# Approximate values from a learned model for possibly hypothetical materials (not calculations)

* interface of SrHfxTi1−xO3 (x = 0.25) with KTaO3 grown on SrGeO3(001): an ML model of a dielectric-dependent hybrid+SOC (remark: this method failed a lab check) barrier height for holes going from SrHf0.25Ti0.75O3 to KTaO3 0.32 eV
* interface of BaSnO3 with BaxPb1−xSnO3 (x = 0.5) grown on GdScO3(001): an ML model of a dielectric-dependent hybrid+SOC (remark: this method failed a lab check) barrier height for holes going from BaSnO3 to Ba0.5Pb0.5SnO3 -0.68 eV